Surrogate-model predictions

surrogate hybrid DFT (HSE06) gives a Li–Cl defect pair (Li_{i}–Cl_{O}) in baddeleyite (ZrO2) (remark: shallow levels aren't counted) a transition level above valence band (+2/+1) of 4.66 eV. estimated hybrid DFT (HSE06) predicts that a Ni–W defect pair (Ni_{i}–W_{Hf}) in ferroelectric orthorhombic HfO2 has a binding energy (positive if they attract) (W_Hf(-4) + Ni_i(-1) → W_Hf–Ni_i(-5)) of 0.94 eV. ML-predicted hybrid DFT (HSE06) gives a Se–C defect pair (SeSi–CSi) in 4H-SiC [P63mc, no. 186] a binding energy (positive if they attract) (C_Si(0) + Se_Si(0) → C_Si–Se_Si(0)) of 0.53 eV. ML-hybrid DFT (HSE06) predicts that F on O's site next to interstitial Cu in alpha-Al2O3 [R-3c] (remark: shallow levels aren't counted) has a transition level above valence band (0/-2) of 7.57 eV. estimated hybrid DFT (HSE06) predicts that a Si–Ga defect pair (SiTi–GaTi) in rutile TiO2 [P42/mnm, no. 136] has a binding energy (positive if they attract) (between neutral defects) of 0.25 eV. ML-DFT (r2SCAN) predicts that vacancy-mediated Ga diffusion on the N sublattice in AlN (singly negative) has a migration barrier of 4.58 eV. ML-predicted hybrid DFT (HSE06) predicts that a Cr–vacancy defect pair (Cr_{i}–V_{N}) in GaN (remark: shallow levels aren't counted) has a transition level above valence band (+1/0) of 2.51 eV. surrogate hybrid DFT (HSE06) gives a Si–Pd defect pair (Si_{i}–Pd_{Si}) in Si (remark: shallow levels aren't counted) a transition level above valence band (0/-1) of 0.96 eV. estimated hybrid DFT (HSE06) predicts that a Ge–Br defect pair (GeGa–BrO) in β-Ga2O3 has a binding energy (positive if they attract) (between neutral defects) of -0.48 eV.